Surrogate-model predictions for possibly hypothetical materials (not simulated directly):

With ML-r2SCAN+rVV10 with HSE06 band edges, we obtain for the P4_2/mnm MnO2(100)/P-3m1 HfS2(0001) heterojunction a valence offset (film less substrate) of -1.13 eV.
With ML-r2SCAN+U, we obtain for the (100) face of ZrVO4 (space group #109) a surface energy of 0.67 J/m².
With ML-r2SCAN+rVV10, we obtain for P-3m1 Hf2N2S(0001) on a P4_2/mnm SnO2(101) substrate (remark: this method failed a lab check) a work of separation of 2.36 J/m².
With ML-DFT (r2SCAN), we obtain for KSr4(BO3)3 (space group #1) an energy of formation of -2.97 eV per atom.
Calculations on the (10-1) face of SbAsO2F6 (space group #2) with ML-r2SCAN+rVV10 yield a surface energy of 0.15 J/m².
Calculations on Ga38.1Si1.6O60.3 glass with ML-DFT (r2SCAN) (remark: a learned potential made the glass) yield a static dielectric constant of 10.8.
With ML-DFT (r2SCAN), we obtain for a neutral selenium-site vacancy (V_Se) in Ba8Bi3AsSe2 (space group #1) (under selenium-rich conditions) a defect formation energy of 4.87 eV.
Calculations on a nitrogen atom occupying an oxygen lattice site (N_O) in Sr4AlNbO8 (space group #14) with ML-r2SCAN with HSE06 band edges (remark: further charges may be stable) yield a transition level above valence band (0/-1) of 1.80 eV.
With ML-DFT (r2SCAN), we obtain for SiGe(001) with an YIn overlayer an interface energy of -0.27 J/m².
With ML-DFT (r2SCAN), we obtain for PaAgTeF11 (space group #46) a hole mass of 4.1 m_e.
With ML-hybrid DFT (HSE06), we obtain for interstitial hydrogen (H_i) in LaN (space group #225) (remark: further charges may be stable) a transition level above valence band (+1/0) of 0.77 eV.
With ML-r2SCAN+rVV10, we obtain for the (100) face of AuBi2Sb2 (space group #12) a work function of 4.28 eV.
Calculations on a P4/mmm TiAl(101) contact to I23 Bi12GeO20(100), fit 2 with ML-r2SCAN+rVV10 with HSE06 band edges (remark: this method failed a lab check) yield an electron barrier of 0.74 eV.
Calculations on the (11-24) face of LiMgIn (space group #194) with ML-DFT (r2SCAN) yield a work function of 3.68 eV.
Calculations on the (111) face of Cl2Se3 (space group #43) with ML-r2SCAN+rVV10 yield a surface energy of 0.16 J/m².
With ML-DFT (r2SCAN), we obtain for an amorphous SiO2–HfO2 dielectric stack whose thorium oxide interlayer contains 10.9×10¹⁴ cations per square centimetre (remark: a learned potential made the glass; this method failed a lab check; the HfO2 is largely crystalline) a threshold shift of -0.413 V.
With ML-DFT (r2SCAN), we obtain for a-HfO2 with a crystalline CuRh overlayer, with 2 O/nm² at the interface (remark: a learned potential made the glass; this method failed a lab check) an effective work function of 5.21 eV.
Calculations on AlGaN2(10-10) with a Tl overlayer with ML-r2SCAN with HSE06 band edges (remark: this method failed a lab check) yield an electron barrier of 1.95 eV.
Calculations on Ge4O3Se5 (space group P2) with ML-DFT (r2SCAN) yield a shear modulus of 13.4 GPa.
Calculations on Pt2Al3 (space group P-3m1) with ML-r2SCAN, quasi-harmonic to first order yield a mean linear thermal expansion at 300 K by r2SCAN of 8.8 10⁻⁶/K.
With ML-r2SCAN with HSE06's shift, we obtain for Al22.2Zr14.8O63 glass (remark: a learned potential made the glass; this method failed a lab check) an estimated Tauc gap of 5.43 eV.
Calculations on a nickel atom occupying a copper lattice site (Ni_Cu) in roterbärite (BiCuPdSe3) (under the most favorable growth conditions for the defect) with ML-r2SCAN with HSE06 band edges (remark: further charges may be stable) yield a formation energy with Fermi level in mid gap of 0.34 eV.
With ML-DFT (r2SCAN), we obtain for Ta2Ru2SnTe (space group #122) an electronic permittivity by r2SCAN of 18.4.
With ML-hybrid DFT (HSE06), we obtain for Tl2Ba2GeSe5 (space group #87) an electronic permittivity of 6.74.